These calculated values have been blurred a little, so none is exact.

We report the approximate HSE E(impurity in Si0.5Ge0.5) − E(impurity in Si) for Cu as an interstitial at the interface of Si0.5Ge0.5 on Si(110) (1.19×10¹⁴ per cm²) (remark: the alloy is an ordered stand-in) as 0.13 eV.
Result for the AlN/GaN(0001) heterojunction with an interfacial C_N defect (areal density 2.85 × 10¹⁴ cm⁻²), approximate r²SCAN level, solute energy within AlN referenced to that within GaN: 1.2 eV.
The approximate HSE solute energy within In0.5Al0.5As referenced to that within InP for Se_As or Se_P at the In0.5Al0.5As/InP(001) interface (areal density 1.43 × 10¹⁴ cm⁻²) is about 0.02 eV.
For Be_Ga or Be_In at the In0.25Ga0.75N/GaN(0001) interface (areal density 2.85 × 10¹⁴ cm⁻²), the approximate r²SCAN solute energy within In0.25Ga0.75N referenced to that within GaN is -0.4 eV.
For Te in place of Ge or Si at the interface of Si0.75Ge0.25 on Si(001) (1.69×10¹⁴ per cm²) (remark: the alloy is an ordered stand-in), the E(impurity in Si0.75Ge0.25) − E(impurity in Si) expected from approximate HSE is 0.01 eV.
The approximate r²SCAN value of the solute energy within AlN referenced to that within GaN for the AlN/GaN(0001) heterojunction with an interfacial Se_N defect (areal density 2.85 × 10¹⁴ cm⁻²) is about 0.8 eV.
For reference, the approximate r²SCAN E(impurity in Si0.75Ge0.25) − E(impurity in Si) for Mg substituting for Ge or Si at the Si0.75Ge0.25/Si(001) heterointerface (areal density 1.69 × 10¹⁴ cm⁻²) (remark: the alloy is an ordered stand-in) is about -0.4 eV.
In the approximate HSE description of Be_Al or Be_Ga at the Al0.25Ga0.75As/GaAs(001) interface (areal density 1.56 × 10¹⁴ cm⁻²), the solute energy within Al0.25Ga0.75As referenced to that within GaAs is 0.1 eV.
With exchange and correlation described by approximate r²SCAN, the E(impurity in Si0.75Ge0.25) − E(impurity in Si) for interstitial Na at the Si0.75Ge0.25/Si(001) interface (areal density 1.69 × 10¹⁴ cm⁻²) (remark: the alloy is an ordered stand-in) is about -0.24 eV.
Within the approximate HSE approximation, the partitioning energy (bulk Ge minus bulk Si) for Tl_Ge or Tl_Si at the Ge/Si(110) interface (areal density 1.59 × 10¹⁴ cm⁻²) takes the value -0.4 eV.
The E(impurity in Si0.5Ge0.5) − E(impurity in Si) obtained with approximate HSE for Te substituting for Ge or Si at the Si0.5Ge0.5/Si(001) heterointerface (areal density 1.69 × 10¹⁴ cm⁻²) (remark: the alloy is an ordered stand-in) is about 0.00 eV.
The E(impurity in Si0.5Ge0.5) − E(impurity in Si) for P substituting for Ge or Si at the Si0.5Ge0.5/Si(001) heterointerface (areal density 1.69 × 10¹⁴ cm⁻²) (remark: the alloy is an ordered stand-in), according to approximate HSE, is 0.18 eV.
